formula & theory & remark & work of separation [J/m²] \\
\hline
film of rutile CoF$_2$ (100) on cubic Rb$_2$PbCl$_6$ (111) & ML-r2SCAN+rVV10 & this method failed a lab check & 0.46 \\
film of orthorhombic SnS (100) on tetragonal SnO$_2$ (110), lattice match 3 & ML-r2SCAN+rVV10 & this method failed a lab check & 0.70 \\
film of B2 VTc (111) on SiO$_2$ (001) (P4$_1$2$_1$2) & ML-r2SCAN+rVV10 & this method failed a lab check & 2.55 \\
Pm-3m LaB6(111) on Pnma Ba3GeO(010) & ML-r2SCAN+rVV10 & this method failed a lab check & 0.96 \\
film of tetragonal MoO$_2$ (001) on fcc Ni (111) & ML-r2SCAN+rVV10 & this method failed a lab check & 2.56 \\
film of fcc Pd (110) on trigonal Hf$_2$N$_2$S (0001) & ML-r2SCAN+rVV10 & this method failed a lab check & 2.17 \\
film of hexagonal PrBr$_3$ (10-11) on orthorhombic BaCl$_2$ (100) & ML-r2SCAN+rVV10 & this method failed a lab check & 0.48 \\
film of tetragonal Mo$_3$B$_2$ (100) on tetragonal Ga$_2$Te$_5$ (101) & ML-r2SCAN+rVV10 & this method failed a lab check & 2.81 \\